Surrogate-model predictions

| crystal | space group | case | functional | remark | result |
|---|---|---|---|---|---|
| F3Y | No. 62 | Ba interstitial migration, orthorhombic, 2+ charge state | ML-predicted HSE06 | - | migration barrier 1.71 eV |
| 3C-CSi | - | N_C-O_Si pair | estimated HSE06 | shallow levels aren't counted | (2+/+) double donor level above the valence band 0.31 eV |
| rutile O2Ti | - | Ca_Ti-O_i pair | ML-estimated HSE06 | shallow levels aren't counted | (-/2-) double acceptor level above the valence band 0.85 eV |
| wurtzite BeO | - | B_Be-Li_i pair | estimated HSE06 | - | binding energy Eb for neutral defects (positive = bound) 4 eV |
| alpha-quartz O2Si | No. 154 | As_Si-Cu_i pair | ML-estimated HSE06 | shallow levels aren't counted | (0/2-) transition level above the valence band 6.82 eV |
| HfO2 | No. 29 | Se interstitial migration, polar orthorhombic, neutral charge state | estimated r2SCAN | - | migration barrier 0.99 eV |
| GaSb | F-43m | Hf migration by the interstitial mechanism, zinc-blende, charge +4 | ML-r2SCAN | - | migration barrier 1.82 eV |
| HfO4Zr | No. 7 | Ag_Zr-B_Hf pair, an ordered alloy | surrogate HSE06 | shallow levels aren't counted | (-/2-) double acceptor level above the valence band 1.42 eV |
| sinoite (N2OSi2) | - | La_Si-P_Si pair | estimated HSE06 | - | binding energy Eb for La_Si⁺ + P_Si⁺ → (La_Si–P_Si)²⁺ (positive = bound) 0.1 eV |
| GeO2 | P42/mnm | vanadium migration by the interstitial mechanism, rutile, charge 0 | ML-estimated r2SCAN | - | migration barrier 0.75 eV |
| diamond cubic Si | No. 227 | P_Si-Cu_i pair | estimated HSE06 | - | binding energy Eb for P_Si⁺ + Cu_i⁰ → (P_Si–Cu_i)⁺ (positive = bound) 0.05 eV |
| alpha-Al2O3 | - | Fe_Al-Mg_Al pair | ML-HSE06 | - | binding energy Eb for Fe_Al⁻ + Mg_Al⁻ → (Fe_Al–Mg_Al)²⁻ (positive = bound) -0.41 eV |
| Ag | No. 225 | V_Ag-mediated Ga_Ag diffusion, fcc | surrogate r2SCAN | - | migration barrier 0.58 eV |
| 2H-Se2W | - | Sn_W-Li_i pair | ML-estimated HSE06 | - | binding energy Eb for p-type limit, EF = Ev (positive = bound) 0.09 eV |
| monoclinic O2Zr | No. 14 | P_O-O_i pair | estimated HSE06 | shallow levels aren't counted | (3+/+) transition level above the valence band 2.86 eV |
| wurtzite AlN | No. 186 | Mn_Al-W_Al pair | surrogate HSE06 | shallow levels aren't counted | (-/2-) double acceptor level above the valence band 5.33 eV |
| CTa | No. 225 | V_C-mediated Re_C diffusion, rock-salt | ML-predicted r2SCAN | - | migration barrier 3.98 eV |
| zinc-blende AlAs | F-43m | Ge on Al's site next to Sn on Al's site | estimated HSE06 | - | binding energy Eb for Ge_Al⁺ + Sn_Al⁺ + e⁻ → (Ge_Al–Sn_Al)⁺ (positive = bound) -0.25 eV |
| β-Ga2O3 | - | Se_O-Li_i pair | ML-predicted HSE06 | - | binding energy Eb for Fermi level at the host's own trapped hole's level (positive = bound) -0.93 eV |
| 2H-MoS2 | - | Si_S-Ta_Mo pair | ML-estimated HSE06 | shallow levels aren't counted | (-/2-) double acceptor level above the valence band 1.26 eV |
| CuAu-I ordered InGaAs2 | P-4m2 | Cl on As's site next to interstitial N, an ordered alloy | estimated HSE06 | - | binding energy Eb for neutral defects (positive = bound) 1.51 eV |
| O3Sc2 | No. 206 | vanadium interstitial migration, bixbyite, 1+ charge state | estimated r2SCAN | - | migration barrier 1.89 eV |
| diamond-cubic Ge | No. 227 | Bi_Ge-V_Ge pair | ML-predicted HSE06 | shallow levels aren't counted | acceptor ionization energy (0/-) 0.18 eV |
| tetragonal SrTiO3 | I4/mcm | Cu on Ti's site next to La on Ti's site | surrogate HSE06 | - | binding energy Eb for Cu_Ti⁰ + La_Ti⁺ → (Cu_Ti–La_Ti)⁺ (positive = bound) 0.67 eV |
| GaN | No. 186 | V_Ga-mediated W_Ga diffusion, wurtzite, 2- charge state | ML-r2SCAN | - | migration barrier 2.62 eV |
| zinc-blende AsGa | - | Al_Ga-Sb_Ga pair | estimated HSE06 | - | binding energy Eb for p-type limit, EF = Ev (positive = bound) -0.02 eV |
| beta-N4Si3 | - | Al_Si-Al_Si pair | surrogate HSE06 | - | binding energy Eb for neutral defects (positive = bound) 0.31 eV |
| bixbyite In2O3 | - | Al_In-As_O pair | surrogate HSE06 | shallow levels aren't counted | (3+/+) transition level above the valence band 1.8 eV |
| rock-salt MgO | - | Cl_O-Mn_i pair | ML-predicted HSE06 | - | binding energy Eb for EF = Ev + Eg/2 (positive = bound) -0.34 eV |
| cubic Y2O3 | Ia-3 | Cu on Y's site next to Ta on Y's site | ML-HSE06 | shallow levels aren't counted | acceptor ionization energy (0/-) 4.93 eV |
| h-BN | - | Ag_B-Mn_i pair | ML-estimated HSE06 | - | binding energy Eb for EF = Ev + Eg/2 (positive = bound) 3.64 eV |